# Estimates from a network trained on simulations for real and hypothetical materials (not calculations)

Mg2Ge2As3P in C2, no. 5, point defect V_Mg; ML-HSE06 (remark: further charges may be stable); donor level (0/+) above E_v 0.33 eV
RaSiO3 in P-1, no. 2, point defect Ra_i; ML-DD-RSH-CAM (remark: further charges may be stable); donor level (0/+) above E_v 6.94 eV
antimony triiodide in R-3, no. 148, point defect O_Sb; ML-HSE06 (remark: further charges may be stable); donor level (0/+) above E_v 0.70 eV
RhSbP in P21/c, S on P's site; ML-HSE06 (remark: further charges may be stable); donor level (0/+) above E_v 0.63 eV
Sr2YTlO6 in P21/c, no. 14, point defect Pb_Tl; ML-r2SCAN with HSE06 band edges (remark: further charges may be stable); donor level (0/+) above E_v 2.48 eV
MgAl2C2 in P-3m1, no. 164, point defect Sc_Mg; ML-HSE06 (remark: further charges may be stable); donor level (0/+) above E_v 2.04 eV
LiInW3O8 in P3m1, no. 156, point defect V_O; ML-DD-RSH-CAM (remark: further charges may be stable); donor level (0/+) above E_v 1.10 eV
IrTa3O9 in P63, no. 173, point defect Ni_Ir; ML-HSE06 (remark: further charges may be stable); donor level (0/+) above E_v 0.21 eV
YCuMgSe3 in Cmcm, no. 63, point defect Ni_Mg; ML-HSE06 (remark: further charges may be stable); donor level (0/+) above E_v 0.01 eV
InTaOBr2Cl2 in C2, no. 5, point defect Ta_i; ML-HSE06 (remark: further charges may be stable); donor level (0/+) above E_v 1.74 eV
ErCuS2 in Pnma, no. 62, point defect Mg_Cu; ML-HSE06 (remark: further charges may be stable; 4f levels left out); donor level (0/+) above E_v 2.64 eV
Sr2BiV3O11 in P-1, no. 2, point defect La_Sr; ML-r2SCAN with HSE06 band edges (remark: further charges may be stable); donor level (0/+) above E_v 2.99 eV
K2CdO2 in Pbcn, no. 60, point defect Cl_O; ML-HSE06 (remark: further charges may be stable); donor level (0/+) above E_v 2.65 eV
K2SrSiS4 in I-42m, no. 121, point defect Sr_K; ML-r2SCAN with HSE06 band edges (remark: further charges may be stable); donor level (0/+) above E_v 3.94 eV
mercuric thiocyanate in C2/m, no. 12, point defect Zn_Hg; ML-DD-RSH-CAM (remark: further charges may be stable); donor level (0/+) above E_v 0.64 eV
Al3O3N in R-3m, no. 166, point defect Si_N; ML-HSE06 (remark: further charges may be stable); donor level (0/+) above E_v 3.57 eV